Estimates for ideal, clean interfaces

Cr(110) bonded to N-terminated MoN(11−20) by estimated r2SCAN+rVV10 (remark: this method has passed no lab check, and failed one on pairs that react) → work of separation 3.4 J/m²
I4/m Ti5Se4(110) on Fd-3m Lu2Ti2O7(110) by estimated r2SCAN+rVV10 (remark: this method failed a lab check: work of separation) → work of separation 1 J/m²
Mo2GaC(0001) grown on NiSb(10-10) by estimated r2SCAN+rVV10 → work of separation 3 J/m²
Cu2SnS3(010) grown on LaCrO3(001) by estimated r2SCAN+rVV10 → work of separation 1.4 J/m²
Nb3Se4(10-10) grown on Cs2PtCl6(110) by estimated r2SCAN+rVV10 (remark: this method failed a lab check: work of separation) → work of separation 1 J/m²
NiMnSb(110) grown on BaTe(100) by estimated r2SCAN+rVV10 (remark: this method failed a lab check: work of separation) → work of separation 0.7 J/m²
CoAl(110) grown on InTe(100) by estimated r2SCAN+rVV10 → work of separation 1.5 J/m²
TiAl3(101) grown on ZrN(100) by estimated r2SCAN+rVV10 → work of separation 2.2 J/m²
SrNb2O6(101) grown on BAs(111)B by estimated r2SCAN+rVV10 → work of separation 0.9 J/m²
CrB4(100) grown on Fe3Si(110) by estimated r2SCAN+rVV10 → work of separation 4.6 J/m²
TmIn3(100) grown on RuSi(100) by estimated r2SCAN+rVV10 (remark: this method failed a lab check: work of separation) → work of separation 3.1 J/m²
Na2PtO2(011) grown on YFeO3(100) by estimated r2SCAN+rVV10 → work of separation 1.3 J/m²
CuAl2(211) grown on HfRu(110) by estimated r2SCAN+rVV10 → work of separation 3.7 J/m²
LaTe(100) grown on ScNiBi(110) by estimated r2SCAN+rVV10 (remark: this method failed a lab check: work of separation) → work of separation 1.2 J/m²
Mg(10-10) grown on hexagonal ZnS(10-10) by estimated r2SCAN+rVV10 (remark: this method failed a lab check: work of separation) → work of separation 0.9 J/m²
C2/c BiO2(100) on P63/mmc MgMoN2(0001) by estimated r2SCAN+rVV10 → work of separation 3.6 J/m²